Estimated by a model fitted to DFT

With ML-estimated r²SCAN+rVV10, we obtain for a TaN (11-20) [P-62m]/trigonal Sb2Te (0001) junction a work of separation of 0.4 J/m^2. With ML-estimated r²SCAN+rVV10, we obtain for an orthorhombic Cu2GeTe3 (101)/orthorhombic Hf3AlN (001) junction a work of separation of 2.2 J/m^2. With ML-estimated r²SCAN+rVV10, we obtain for F-43m SiC(110) on Fm-3m SnTe(111) a work of separation of 1.2 J/m^2. Calculations on a cubic TaC (100)/C54 RuAl2 (111) junction with ML-estimated r²SCAN+rVV10 (remark: this method failed a lab check: work of separation) yield a work of separation of 1.9 J/m^2. With ML-estimated r²SCAN+rVV10, we obtain for P-3m1 TiSe2(0001) on P-6m2 ZrTe(10-11) a work of separation of 1.4 J/m^2. Calculations on P4mm BaTiO3(110) on R-3c AlF3(10-14) with ML-estimated r²SCAN+rVV10 yield a work of separation of 1.8 J/m^2. Calculations on Rh(001) on MoSi2(101) (molybdenum disilicide structure) with ML-estimated r²SCAN+rVV10 (remark: this method has passed no lab check, and failed one on pairs that react) yield a work of separation of 5.1 J/m^2. With ML-estimated r²SCAN+rVV10, we obtain for I4/mmm In(001) on R-3m NaScO2(10-14) (remark: this method failed a lab check: work of separation) a work of separation of 0.5 J/m^2. With ML-estimated r²SCAN+rVV10, we obtain for the interface between CuAu (101) and Li2O (111) (remark: this method failed a lab check: a work of adhesion's change between two substrates) a work of separation of 0.7 J/m^2. With ML-estimated r²SCAN+rVV10, we obtain for P-62m CaAgP(10-10) on Fm-3m HfO2(111) a work of separation of 1 J/m^2. With ML-estimated r²SCAN+rVV10, we obtain for a tetragonal Sr2Nb5O9 (001)/MAX-phase Zr2InN (0001) junction a work of separation of 2.5 J/m^2. With ML-estimated r²SCAN+rVV10, we obtain for Nb(110) on MoSi-ended Mo3Si(001) (A15 structure) (remark: this method has passed no lab check, and failed one on pairs that react) a work of separation of 4.5 J/m^2. Calculations on a cubic NiAl (110)/cubic Mo3Si (100) junction with ML-estimated r²SCAN+rVV10 yield a work of separation of 3.8 J/m^2. Calculations on a Fe2P-type Pd2Si (10-10)/tetragonal Ti5Si4 (101) junction with ML-estimated r²SCAN+rVV10 yield a work of separation of 3.7 J/m^2. With ML-estimated r²SCAN+rVV10, we obtain for a cubic PdCu3 (100)/hexagonal Ti (0001) junction a work of separation of 4.7 J/m^2. With ML-estimated r²SCAN+rVV10, we obtain for a tetragonal Fe2B (001)/tetragonal Nb3Si (100) junction a work of separation of 4.6 J/m^2. With ML-estimated r²SCAN+rVV10, we obtain for a MgCu2-type ScNi2 (100)/cubic YZn (100) junction a work of separation of 3.6 J/m^2. Calculations on a monoclinic Co2Al9 (101)/cubic Laves phase PrMg2 (111) junction with ML-estimated r²SCAN+rVV10 yield a work of separation of 2.7 J/m^2. With ML-estimated r²SCAN+rVV10, we obtain for I-42d AgAlSe2(101) on Fm-3m CaSe(100) a work of separation of 0.5 J/m^2. With ML-estimated r²SCAN+rVV10, we obtain for Fm-3m CeO2(111) on P63/mmc K3As(10-10) a work of separation of 0.6 J/m^2. Calculations on a MgCu2-type NdPt2 (100)/zinc-blende BN (100) junction with ML-estimated r²SCAN+rVV10 (remark: this method failed a lab check: work of separation) yield a work of separation of 3 J/m^2. Calculations on Imm2 Cu2SnTe3(010) on I41/amd ScVO4(100) with ML-estimated r²SCAN+rVV10 (remark: this method failed a lab check: work of separation) yield a work of separation of 0.4 J/m^2. With ML-estimated r²SCAN+rVV10, we obtain for an orthorhombic Mo2C (101)/trigonal MgI2 (0001) junction (remark: this method failed a lab check: work of separation) a work of separation of 0.6 J/m^2. Calculations on an inverse perovskite Ti3AlN (100)/cubic CoAl (110) junction with ML-estimated r²SCAN+rVV10 yield a work of separation of 3.4 J/m^2. Calculations on a cubic FeSi (110)/t-ZrO2 (100) junction with ML-estimated r²SCAN+rVV10 yield a work of separation of 1.6 J/m^2. Calculations on a hexagonal MgB2 (10-10)/face-centered cubic Rh (110) junction with ML-estimated r²SCAN+rVV10 yield a work of separation of 5.8 J/m^2. Calculations on Fm-3m TaN(100) on Pm-3m YbIn(100) with ML-estimated r²SCAN+rVV10 yield a work of separation of 1.6 J/m^2. Calculations on a monoclinic Hf2Te (100)/cubic Fe (110) junction with ML-estimated r²SCAN+rVV10 yield a work of separation of 2.8 J/m^2. Calculations on a monoclinic Nb6C5 (11-1)/cubic Nb3Pt (111) junction with ML-estimated r²SCAN+rVV10 yield a work of separation of 4.3 J/m^2. Calculations on a monoclinic TaSe3 (10-1)/rhombohedral Pt3Te4 (0001) junction with ML-estimated r²SCAN+rVV10 yield a work of separation of 0.3 J/m^2. With ML-estimated r²SCAN+rVV10, we obtain for a hexagonal Zn (0001)/cubic Li2AgSb (110) junction (remark: this method failed a lab check: work of separation) a work of separation of 1 J/m^2. Calculations on Fm-3m Pb(110) on F-43m InP(100) with ML-estimated r²SCAN+rVV10 (remark: this method failed a lab check: work of separation) yield a work of separation of 1 J/m^2.